Estimates, from a fitted model

# ML-estimated Debye temperature θ_D [K]
Rb2TbZn5Sb4P: 196
RbBSb3P3S5: 199
CsOs2Sb2: 177
BiPt2: 183
B6Ni12Gd: 479
Ag2P2N7: 360
CaFe0.8Rh1.2Si2: 398
Ir0.94Cr0.06O2: 430
Sb1.57S0.43Pd: 222
hexagonal Si2Br (space group P6_3/mmc): 268
TePd2C4: 201
tetragonal LaMo2Ge2C (space group P4/mmm): 362
YbAgFe4: 288
Be13Pr: 890
HoNi0.2576Fe0.6624Sb: 259
Gd2Ge5Pt3: 261
Fe4In20Sb: 205
Y0.2Ce1.8Re3Si5: 326
Er4Sb3: 216
SRh2: 349
Lu3Mg3Ir2Ru3: 248
Cs2MnO3: 214
V9K: 337
CsSbCO: 139